Estimates for ideal, clean interfaces

Compound	Method	Remark	Interfacial work of separation [J/m2]
P6_3/mmc Cd(10-10)/P4_2/mnm RuO2(101)	surrogate r²SCAN+rVV10	-	1.2
Cmcm ZrSi2(010) on Pnma SrSnO3(010)	surrogate r²SCAN+rVV10	this method failed a lab check: work of separation	2.92
Pbam Ru5Si3(100)/Im-3m V(110)	surrogate r²SCAN+rVV10	-	5.64
CoAl(110) on Y-ended YB2(11−21) (aluminium diboride structure)	surrogate r²SCAN+rVV10	this method has passed no lab check, and failed one on pairs that react	1.89
Pnma SrSnO3(010)/P-4m2 AlInP2(100) [zincblende (110)]	surrogate r²SCAN+rVV10	-	2.07
P6/mmm YCu5(10-10) on I41md NbAs(103)	surrogate r²SCAN+rVV10	-	2.46
R-3m RbDyO2(10-11)/I4/mcm KN3(112)	surrogate r²SCAN+rVV10	-	0.5
Pnnm CrB4(101)/P6_3/mmc NiSb(10-10)	surrogate r²SCAN+rVV10	-	1.64
P63/mmc Ti3Al(10-10) on Fm-3m Au(111)	surrogate r²SCAN+rVV10	-	3.73
Pm-3m TmTl(111) on P-3m1 ZrTe2(0001)	surrogate r²SCAN+rVV10	-	1.35
Fm-3m Li2Te(110)/Pnnm InS(010)	surrogate r²SCAN+rVV10	-	0.68
P6_3/mmc Be(0001)/Pn-3m Cu2O(111)	surrogate r²SCAN+rVV10	this method failed a lab check: work of separation	2.91
Pm-3m LuPd(110)/Aea2 Si2CN4(100)	surrogate r²SCAN+rVV10	this method failed a lab check: work of separation	2.06
Fd-3m PrMg2(100)/P6_3/mmc ZrNi3(0001)	surrogate r²SCAN+rVV10	-	2.9
P4/mbm V3B2(110)/Im-3m W(110)	surrogate r²SCAN+rVV10	-	5.67
R-3 CaSnF6(01-12)/P6_3/mmc InSe(0001)	surrogate r²SCAN+rVV10	-	0.15
I4/mmm ZrAl3(001)/I4/mcm Cr5B3(101)	surrogate r²SCAN+rVV10	-	4.46
Im-3m Nb(110)/I4/mmm Sr4P2O(110)	surrogate r²SCAN+rVV10	this method failed a lab check: work of separation	1.12
Pm-3m MgPd(110)/Pnma LaFeO3(100)	surrogate r²SCAN+rVV10	this method failed a lab check: work of separation	1.75
Fm-3m TiC(100)/P2_13 PdGa(100)	surrogate r²SCAN+rVV10	-	1.96
Cmcm BaPd(010)/I4_1/amd Mo2N(001)	surrogate r²SCAN+rVV10	-	1.23
P4/mmm PdHg(101)/I4/m Hf5Te4(110)	surrogate r²SCAN+rVV10	-	1.46
Cu(001) on In2O3(0001) (corundum structure)	surrogate r²SCAN+rVV10	this method failed a lab check: a work of adhesion's change between two substrates	1.42
Fm-3m Cu(111)/I4_1/amd WB(112)	surrogate r²SCAN+rVV10	-	3.44
Fm-3m YSe(100)/Fm-3m GdSb(100)	surrogate r²SCAN+rVV10	-	1.24
Im-3m Fe(100)/Fm-3m Au(100)	surrogate r²SCAN+rVV10	-	4.08
P4/nmm LaCuOS(102)/I-42d ZnGeAs2(110)	surrogate r²SCAN+rVV10	-	0.96
F-43m ZnTe(110)/P-62m NaO(10-10)	surrogate r²SCAN+rVV10	-	1.08
Im-3m Mo(110) on Fm-3m Li2O(111)	surrogate r²SCAN+rVV10	this method failed a lab check: work of separation	0.71
Fm-3m DyH2(111)/P3_221 SiO2(10-10)	surrogate r²SCAN+rVV10	this method failed a lab check: work of separation	2.73
P-3m1 AgScSe2(10-10)/Fm-3m BaF2(111)	surrogate r²SCAN+rVV10	-	0.83
C2/m CuAl(001)/Pm-3m HfRu(100)	surrogate r²SCAN+rVV10	-	4.42